amorphous Sc50As40Mg10 oxynitride with 28% N by an ML model of a learned potential -> mass per unit volume 4.06 g cm⁻³
rhombohedral BaNi(SeO4)2 (space group R-3), Ba vacancy diffusion, ion charge: 2, path: the easiest by ML-HSE06 on a learned potential's paths -> activation energy for migration 2.17 eV
monoclinic Ta3Nb2Ge4 (space group P21/c), neutral Ta vacancy (VTa), Ta-rich growth conditions by ML-r²SCAN -> formation energy E_f 0.60 eV
triclinic TiAs3C8N8H20F24 (space group P1) by ML-HSE06 -> predicted band gap 3.12 eV
amorphous aluminum magnesium yttrium oxide (Al0.73Mg0.22Y0.05O1.39) by ML-r²SCAN with HSE06's shift (remark: a learned potential made the glass; this method failed a lab check) -> predicted Tauc band gap 5.38 eV
Sr3Co gate on a-SiO2 by ML-r²SCAN (remark: a learned potential made the glass) -> unrelaxed work of separation 2.66 J/m2
crystalline RhZn gate on a-ZrO2 by ML-r²SCAN (remark: a learned potential made the glass; this method failed a lab check) -> eWF 4.44 eV
monoclinic BaY3Mn4O12 (space group Pm) by ML-r²SCAN+U -> predicted band gap 0.00 eV
a-Sn-Te-P (29 at.% Te and 27 at.% P, balance Sn) by ML-r²SCAN (remark: a learned potential made the glass) -> static dielectric constant 36.4
Ba3SmRu2O9 (space group P63/mmc) by ML-r²SCAN+D4 (remark: 4f levels left out) -> predicted band gap 0.49 eV
amorphous Cu52Y24Si24 oxide by ML-r²SCAN with HSE06's shift (remark: a learned potential made the glass; this method failed a lab check) -> predicted Tauc band gap 4.02 eV
W-Ni-Al amorphous alloy (21 at.% Ni and 8 at.% Al, balance W) by ML-r²SCAN (remark: a learned potential made the glass; the modulus is about 15% above a fully relaxed glass's) -> E-modulus 205 GPa
crystalline Ag3Al gate on a-Al2O3 by ML-r²SCAN (remark: a learned potential made the glass) -> unrelaxed work of separation 1.05 J/m2
cubic BeS(100)/tetragonal WSi2(001) interface by ML-r²SCAN+rVV10 (remark: this method failed a lab check) -> W_sep 1.55 J/m2
tetragonal CaZrGe (space group I4/mmm), neutral Zr vacancy (VZr), Zr-rich growth conditions by ML-r²SCAN -> formation energy E_f 1.98 eV
Pd(100)–single-layer h-BN interface by ML-r²SCAN+rVV10 -> unrelaxed work of separation W_sep 0.62 J/m2